Surrogate-model predictions

compound; method; remark; W_sep [J/m^2]
Fm-3m Rh(100) on Aem2 Bi2TeO5(100); ML-predicted r²SCAN+rVV10; this method failed a lab check: work of separation; 1.41
bcc Na(110) covered by monoclinic TaSe3(10-1); ML-predicted r²SCAN+rVV10; -; 1.14
Fm-3m Al(100) on Pm-3m ScRh3(110); ML-predicted r²SCAN+rVV10; -; 5.18
tetragonal Cu2ZnGeS4(110) covered by rhombohedral Sb(0001); ML-predicted r²SCAN+rVV10; this method failed a lab check: work of separation; 0.38
Pnma Ir2Si(100) on P-6m2 NbN(10-11); ML-predicted r²SCAN+rVV10; -; 4.94
orthorhombic Sc2Se3(001) covered by rhombohedral TiNb3O6(10-11); ML-predicted r²SCAN+rVV10; -; 1.17
hexagonal Zr(0001) covered by bcc K(110); ML-predicted r²SCAN+rVV10; -; 0.95
Pn-3m SiC2N4(100) on Fm-3m LiI(100); ML-predicted r²SCAN+rVV10; -; 0.34
wurtzite CuI(10-10) covered by rhombohedral Al2O3(0001); ML-predicted r²SCAN+rVV10; -; 0.61
hexagonal MoC(10-10) covered by orthorhombic SrNbO3(010); ML-predicted r²SCAN+rVV10; -; 3.24
hexagonal LiPd(10-11) covered by trigonal HfTe2(0001); ML-predicted r²SCAN+rVV10; -; 1.15
TiSi2(111) [Fddd] covered by AlB2-type YSi2(10-11); ML-predicted r²SCAN+rVV10; -; 1.7
cubic CdF2(110) covered by tetragonal TiAl(110); ML-predicted r²SCAN+rVV10; this method failed a lab check: work of separation; 1.8
TiB(210)/Ca(001) interface; ML-predicted r²SCAN+rVV10; this method has passed no lab check, and failed one on pairs that react; 2.04
Cmcm Hf3AlN(021) on Pm-3m TiRu(100); ML-predicted r²SCAN+rVV10; -; 5.39
LaAlO3(11−20)/Ba(110) interface; ML-predicted r²SCAN+rVV10; this method failed a lab check: a work of adhesion's change between two substrates; 0.93